Approximate values: calculated results with some random noise added.

Question: For the Mg_Al–Si_Al complex in rhombohedral perovskite lanthanum aluminium oxide, what is the transition level below conduction band (+2/+1) in approximate HSE06? Answer: about 5.23 eV.
The approximate HSE06+SOC result for the hole barrier from the first layer into the second of In0.125Ga0.875As0.5625P0.4375/In0.9375Al0.0625P on GaAs(001) is about 0.18 eV.
Note that the approximate HSE06 (VASP, unrelaxed) shift of the electron barrier for As substituting for Si in plane 1 (site 1, 4 Si neighbors) at the a-Pt0.50Si0.50/Si interface, sample 1 is about -0.5 eV.
Going by approximate r2SCAN, the upper bound on the migration barrier (in all three dimensions) for diffusion of interstitial Be in trisilicon tetranitride (#176, β-phase, doubly positive) should be 0.98 eV.
Property: hole barrier from the first layer into the second; system: InxGa1−xP (x = 0.0625)/InxAl1−xP (x = 0.0625), (001) orientation, at the in-plane lattice constant of GaP; approximate HSE06+SOC value: about 0.39 eV.
For diffusion of interstitial La in elemental silicon (#227, diamond-cubic, triply positive) (remark: At the highest saddle the closed shell isn't the lowest electronic state; If the spin changes on the way, to 2 unpaired electrons, the barrier in r2SCAN could be as low as 0.94 eV; If the spin changes on the way, to 2 unpaired electrons, the barrier in HSE06 could be as low as 1.17 eV), the approximate r2SCAN migration barrier (in all three dimensions) is 0.81 eV.
If approximate HSE06 is used for Sn on Ga's site next to W on In's site in InGaZnO4 (P2/m, an ordered alloy) (remark: Sn_Ga–W_In(+3) can rearrange into a lower defect), the resulting binding energy (positive if they attract) (Sn_Ga(+1) + W_In(+2) → Sn_Ga–W_In(+3)) is about -0.59 eV.
For the electron barrier of Fm-3m NiSi2(111) on R-3m Sb2Te3(0001) (remark: this method failed a lab check: a barrier's change between two metals on one substrate), approximate r2SCAN+rVV10 with HSE06 band edges yields about -0.51 eV.
Within approximate r2SCAN+rVV10 with HSE06 band edges, the hole barrier from the lower sheet into the upper for a vertical cadmium bromide/WSi2N4 heterostructure of monolayers (remark: this method failed a lab check: barrier for holes) comes to 1.80 eV.
What does approximate HSE06 give for the binding energy (positive if they attract) (Ca_Zr(0) + La_Zr(0) → Ca_Zr–La_Zr(0)) of the Ca_Zr–La_Zr complex in monoclinic zirconium(IV) oxide (remark: the host may rearrange around Ca_Zr–La_Zr(0); the host may rearrange around Ca_Zr(0))? about 0.73 eV.
Approximate r2SCAN transition level above valence band (0/-2) for the Ca_La–H_i complex in rhombohedral lanthanum aluminium oxide: 3.3 eV.
Note on Sc migration by the vacancy mechanism in ZnS (F-43m, zinc-blende, on Zn's site, paired with a vacancy of Zn, charge -1): migration barrier (in all three dimensions) with approximate HSE06 is 1.53 eV.
Estimated shift of the band offsets (Al0.25Ga0.75N less GaN) for As in place of N at the interface of Al0.25Ga0.75N on GaN(0001) (2.85×10¹⁴ per cm²) (approximate r2SCAN): -0.17 eV.
